A fitted model's guesses

ML-r²SCAN run on trigonal BaGe2SrZn2 (#164) finished: absorptive part of the interband relative permittivity at 1.5 eV = 19.5
ML-r²SCAN run on orthorhombic Bi2Pt5 (#63) finished: absorptive part of the interband relative permittivity at 1.5 eV = 35.3
ML-r²SCAN run on Ta2Mn3P2 (C2/m) finished: absorptive part of the interband relative permittivity at 1.5 eV = 30.6
ML-r²SCAN run on tetragonal AgAu2Hf2Zn (#139) finished: absorptive part of the interband relative permittivity at 1.5 eV = 22.4